Estimates from a network trained on simulations.

[ML-r2SCAN+rVV10 with HSE06 band edges] film of Ti (0001) [P63/mmc] on La4Ti3O12 (0001) [R-3] (remark: this method failed a lab check): n-type SBH = 0.35 eV
[an ML model of the study of adsorption in HSE06 (starting from r2SCAN's structures)] Ba-Th-Ru compound Ba3Th2Ru3 [P63/mcm, hexagonal], (0001) facet: HSE06 adsorption energy of H = -0.78 eV
[ML-RPBE] CaHf7S12 (calcium hafnium sulfide) [C2/m, monoclinic], (0 0 1) facet: energy of hydrogen adsorption with the revised Perdew–Burke–Ernzerhof (RPBE) functional = 0.03 eV
[ML-r2SCAN+rVV10] CuLa2CsSeS3 [Cc, monoclinic]: K0 = 50.3 GPa
[ML-r²SCAN] Ni on top of ZnO (000-1): interfacial energy = 1.80 J m-2
[ML-r2SCAN+rVV10 with HSE06 band edges] film of TiN (100) [Fm-3m] on GaAs (100) [F-43m], fit 2 (remark: this method failed a lab check): n-type SBH = 0.67 eV
[ML-r2SCAN+rVV10] Cu2MgSnTe4 (copper magnesium tin telluride) [I-42m, tetragonal]: elastic shear modulus = 19.1 GPa
[ML-r2SCAN+rVV10] MgSiAsP [Cc, monoclinic]: predicted VBM–CBM gap = 1.50 eV
[ML-r2SCAN+rVV10] Cs7Pb7O12B [R3, rhombohedral]: electron effective mass m* = 0.80 mₑ
[ML-r²SCAN] BiScB2O6(2 2 -1) slab [C2, monoclinic]: surface energy = 0.81 J m-2
[ML-r2SCAN+rVV10] C29H29BiO8S2 [P1, triclinic]: electron effective mass m* = 8.1 mₑ
[ML-r²SCAN] Ga16HgSr7Te16Se16(1 1 0) slab [P2, monoclinic]: surface energy = 0.34 J m-2
[an ML model of the study of adsorption in HSE06+D4 (starting from r2SCAN's structures)] Zr-Co-Ga compound Zr3Co2Ga3 [Cmcm, orthorhombic], (0 0 1) facet: ΔE_ads(CO) at the HSE06-D4 level = -2.78 eV
[ML-r2SCAN+rVV10] amorphous Ti59Nb30Si11 oxide (remark: a learned potential made the glass): Young's modulus of elasticity = 95 GPa
[ML-r²SCAN] Hf2WSi2 (hafnium tungsten silicide) [P4/mbm, tetragonal]: elastic shear modulus = 127 GPa
[ML-r²SCAN] amorphous Mg36Ti27As24Al13 oxynitride with 29% N (remark: a learned potential made the glass): per-atom formation energy = -2.22 eV/atom
[ML-r²SCAN] Zn4Hg3Cd8SrS16(1 1 2) slab [I-4m2, tetragonal]: surface energy = 0.48 J m-2
[ML-r²SCAN] Sc [P6/mmm], dilute F solute: heat of solution with respect to the pure elemental solute = -3.15 eV
[ML-r²SCAN] In2Ga3O6N [Pmma]: clamped-ion dielectric permittivity ε(∞) = 4.38
[ML-r²SCAN] amorphous Fe65La35 oxide (remark: a learned potential made the glass): static dielectric constant ε0 = 18.9
[ML-r²SCAN] Ag2TiGe (silver titanium germanide) [Fm-3m, cubic]: elastic shear modulus = 19.7 GPa
[ML-HSE] langasite-type lanthanum gallium germanate: predicted VBM–CBM gap = 5.34 eV
[ML-HSE] CdZnAs4 (cadmium zinc arsenide) [F222, orthorhombic], interstitial hydrogen (H_{i}) (remark: further charges may be stable): (+1/0) level relative to the valence band maximum = 1.01 eV
[ML-HSE06 + SOC] InxGa1−xSb (x = 0.1875)–InxAl1−xSb (x = 0.5) heterointerface, (001) orientation, at the in-plane lattice constant of InAs (remark: this method failed a lab check): valence-band offset (In0.1875Ga0.8125Sb minus In0.5Al0.5Sb) = 0.14 eV